Machine-learning estimates, not calculations

MgF2(100) (P42/mnm) grown on ZrSe3(001) (P21/m) / surrogate r²SCAN+rVV10 / ideal work of separation 0.21 J m-2
Mo3Ga(111) (Pm-3n) grown on Ca3GeO(110) (Imma) / surrogate r²SCAN+rVV10 (remark: this method failed a lab check: work of separation) / ideal work of separation 2.12 J m-2
TaSi2(10-10) (P6422) grown on SrTiN2(001) (P4/nmm) / surrogate r²SCAN+rVV10 (remark: this method failed a lab check: work of separation) / ideal work of separation 2.04 J m-2
RuAl2(111) (Fddd) grown on In2Ge2O7(010) (C2/m) / surrogate r²SCAN+rVV10 / ideal work of separation 2.85 J m-2
BN(0001) (P63/mmc) grown on Rb2Se(111) (Fm-3m) / surrogate r²SCAN+rVV10 / ideal work of separation 0.21 J m-2
film of Zr(0001) on LiTaO3(10−10) / surrogate r²SCAN+rVV10 (remark: this method failed a lab check: a work of adhesion's change between two substrates) / ideal work of separation 2.32 J m-2
Cu(110) (Fm-3m) grown on Ag(110) (Fm-3m) / surrogate r²SCAN+rVV10 / ideal work of separation 2.36 J m-2
FeGa3(111) (P42/mnm) grown on ZnTe(111)B (F-43m) / surrogate r²SCAN+rVV10 / ideal work of separation 1.26 J m-2
Fm-3m Ni(110) on Fm-3m YH2(111) / surrogate r²SCAN+rVV10 / ideal work of separation 2.76 J m-2
La(111) on WO3(010) (monoclinic tungsten trioxide structure) / surrogate r²SCAN+rVV10 (remark: this method failed a lab check: a work of adhesion's change between two substrates) / ideal work of separation 3.11 J m-2
Ca4Sb2O(001) (I4/mmm) grown on AgLaOS(001) (P4/nmm) / surrogate r²SCAN+rVV10 / ideal work of separation 1.38 J m-2
Pm-3m PrHg(100) on P4/nmm BiOCl(001) / surrogate r²SCAN+rVV10 (remark: this method failed a lab check: work of separation) / ideal work of separation 1.4 J m-2
InGaAs2(100) (P-4m2) [zincblende (110)] grown on Rh2S3(010) (Pbcn) / surrogate r²SCAN+rVV10 / ideal work of separation 1.41 J m-2
Cmcm CaAg(010) on P6222 NbSi2(10-10) / surrogate r²SCAN+rVV10 / ideal work of separation 2.09 J m-2
PrB6(111) (Pm-3m) grown on SrTl(110) (Pm-3m) / surrogate r²SCAN+rVV10 / ideal work of separation 1.24 J m-2
Ir(110) (Fm-3m) grown on KErTe2(10-14) (R-3m) / surrogate r²SCAN+rVV10 (remark: this method failed a lab check: work of separation) / ideal work of separation 2 J m-2